Estimates, from a fitted model

ML-estimated Debye temperature [kelvin]:
TaGeRu | 280
barium magnesium tantalum silicide (Ba2Mg8Ta8Si15) | 390
TbMg2Yb9 intermetallic | 130
W5GeB2 | 400
tetragonal La3Ni1.7Fe0.3B2N2.9 (I4/mmm) | 330
rubidium sodium zirconium telluride (RbNaZrTe3) | 150
calcium ytterbium boride (Ca0.8Yb0.2B6) | 780
Hf8Fe intermetallic | 200
gadolinium titanium germanide (GdTiGe3) | 340
H4K3NaO26S4V4 | 350
Al2Ir2O7 | 540
LaPt0.38Si1.62 | 340
lanthanum gallium aluminum germanide (LaGa0.06Al0.94Ge) | 400
gadolinium palladium silicide (GdPd3Si) | 250
Re0.95Mo0.05 intermetallic | 400
Cs3O13P3Te2 | 240
Sr3Bi4Pt3 intermetallic | 170
tetragonal samarium nickel antimonide (Sm2Ni5Sb3) (P4/mbm) | 280
AsB4Cl9 | 160
vanadium boride (VB4) | 1200
La3In4Au3 intermetallic | 190
As9Na8S | 240
B2Bi2F2OV2 | 230
molybdenum tin oxide (MoSnO3) | 310
DyPtAu4 | 200
AsHMgO4 | 510
potassium copper platinum oxide (KCuPtO4) | 270
Mn3Ni5 intermetallic | 430
B2Se5Sr2 | 200
Ag8Si0.96Sn0.04S6 | 160
niobium ruthenium germanide (NbRu2Ge) | 400
lanthanum ruthenium germanide (LaRuGe) | 250